Machine-learning estimates, not calculations

film of Rh(111) on Ta2B(101) (CuAl2 type)
functional: estimated r2SCAN+rVV10
remark: this method has passed no lab check, and failed one on pairs that react
W_sep: 5.53 J m⁻²

CoSi2(111) [Fm-3m] deposited on ScPdSb(110) [F-43m]
functional: estimated r2SCAN+rVV10
remark: this method failed a lab check: work of separation
W_sep: 2.06 J m⁻²

PdSb2(111) [Pa-3] deposited on HfW2(111) [Fd-3m]
functional: estimated r2SCAN+rVV10
W_sep: 4.23 J m⁻²

I4/mcm Zr2Ni(101) on P63mc ZnO(10-10)
functional: estimated r2SCAN+rVV10
remark: this method failed a lab check: work of separation
W_sep: 2.96 J m⁻²

F-43m TiPtSn(110) on Fd-3m C(110)
functional: estimated r2SCAN+rVV10
W_sep: 3.75 J m⁻²

Ni3B(001) [Pnma] deposited on PtCoO2(0001) [R-3m]
functional: estimated r2SCAN+rVV10
W_sep: 5.63 J m⁻²

Ba2HfS4(110) [I4/mmm] deposited on Ba2ZnSb2(110) [Ibam]
functional: estimated r2SCAN+rVV10
W_sep: 0.69 J m⁻²

Li2Se(110) [Fm-3m] deposited on AlAs(110) [F-43m]
functional: estimated r2SCAN+rVV10
W_sep: 1.31 J m⁻²

Ni2Si(100) [Pnma] deposited on SrO(100) [Fm-3m]
functional: estimated r2SCAN+rVV10
remark: this method failed a lab check: work of separation
W_sep: 1.69 J m⁻²

SnWO4(010) [Pnna] deposited on ZnS(110) [F-43m]
functional: estimated r2SCAN+rVV10
W_sep: 0.39 J m⁻²

film of Ca(111) on MoO2(100) (tugarinovite type)
functional: estimated r2SCAN+rVV10
remark: this method has passed no lab check, and failed one on pairs that react
W_sep: 2.55 J m⁻²

ScRh3(100) [Pm-3m] deposited on Ni3N(0001) [P6_322]
functional: estimated r2SCAN+rVV10
W_sep: 4.37 J m⁻²

Os(0001) on Ti2N(110) (anti-rutile structure)
functional: estimated r2SCAN+rVV10
remark: this method has passed no lab check, and failed one on pairs that react
W_sep: 4.16 J m⁻²

Pm-3m BaMoO3(110) on Fm-3m Au(111)
functional: estimated r2SCAN+rVV10
W_sep: 1.02 J m⁻²

MnPd(101) [P4/mmm] deposited on MoO3(100) [Pnma]
functional: estimated r2SCAN+rVV10
remark: this method failed a lab check: work of separation
W_sep: 1.82 J m⁻²

Nb3Au(111) [Pm-3n] deposited on MgH2(100) [P4_2/mnm]
functional: estimated r2SCAN+rVV10
remark: this method failed a lab check: work of separation
W_sep: 2.06 J m⁻²